Estimated by a model fitted to DFT

[surrogate HSE06] diamond, Ge_C-O_i complex: binding energy of the complex formed via Ge_C(0) + O_i(0) → Ge_C–O_i(0) = 0.03 eV
[ML-predicted HSE06] wurtzite GaN, nearest-neighbour configuration of the Hf_Ga substitutional defect and an interstitial Ni atom: binding energy (positive if they attract) (Hf_Ga(+1) + Ni_i(+1) → Hf_Ga–Ni_i(+2)) = -0.47 eV
[ML-HSE06] Hf0.5Zr0.5O2 in hafnia's polar orthorhombic form, with Hf and Zr in alternate (001) planes, Re_Zr substitution next to an O_i interstitial: complex binding energy with E_F at mid-gap = 1.08 eV
[surrogate HSE06] rutile GeO2, O vacancy paired with a C atom at an interstitial site: charge-conserving binding energy for v_O(+2) + C_i(+4) → v_O–C_i(+6) = -2.31 eV